Values estimated by a neural network for real and hypothetical materials

Al1 K1 in P-1 | ML-r²SCAN | room-temperature resistivity 57 micro-ohm cm
Ag4 Be2 Si1 Sn1 Te8 in P-4n2, Li_{Be} | ML-r²SCAN with HSE06 band edges (remark: further charges may be stable) | (0/-) CTL above the VBM 0.06 eV
Sr3SnO (110) (Pm-3m) on a WS2 (0001) (P63/mmc) substrate | ML-r²SCAN+rVV10 (remark: this method failed a lab check) | work of separation W_sep 0.69 J/m2
amorphous Ga34Te26Se14S26 | ML-HSE (remark: a learned potential made the glass) | predicted band gap excluding tail states 2.01 eV
ZnS (110) (F-43m) on a WSe2 (0001) (P63/mmc) substrate | ML-r²SCAN+rVV10 (remark: this method failed a lab check) | work of separation W_sep 0.26 J/m2
Hg1 K2 P2 Rb2(10-14) surface in R-3m | ML-r²SCAN+rVV10 | VBM depth below vacuum 2.33 eV
Au1 Ca3 O8 Sb1 Y1 in Pbcn, at 300 K | ML-r²SCAN | isotopically pure lattice thermal conductivity 2.59 W/(m K)
Rb2Hf2O5 in P-1 | ML-r²SCAN | shear modulus μ 30.1 GPa
β-AlGaO3/β-Sc1.25Ga0.75O3 on β-Al0.5Ga1.5O3(−201) | an ML model of a dielectric-dependent hybrid + spin-orbit coupling (remark: this method failed a lab check) | conduction band discontinuity ΔEc (positive if higher in β-Sc1.25Ga0.75O3) 0.40 eV
Ca9 La3 Mg20 Sc2 Sr6(110) surface in P63/mmc | ML-r²SCAN+rVV10 | γ_surf 0.75 J/m2
Ba4 Cs2 Mg1 O28 Sn12 W3 in P-1 | ML-r²SCAN+U and HSE06 | high-frequency dielectric constant ε∞ 4.41
Ba6 O16 P3 Sb1 in R3m | ML-HSE | predicted bandgap 5.30 eV
Mg3Au2Ga in P4/mmm, (001) surface | ML-RPBE | hydrogen adsorption energy calculated with the RPBE functional 0.09 eV
Al1 Bi3 Cd12 O33 Sb6 in P1 | ML-r²SCAN | high-frequency dielectric constant ε∞ 4.79
Ag1 Nb1 O4 Pd1 in Pca21 | ML-HSE | high-frequency dielectric constant ε∞ 5.88
Ge1 Rh1 Sc2 Si1 in C2/m | ML-r²SCAN | E_f -1.03 eV per atom